Surrogate-model predictions

surrogate r²SCAN+rVV10 predicts that hexagonal MnSb(10-10)/L21 Co₂FeAl(111) has a work of separation W_sep of 3.15 J m-2.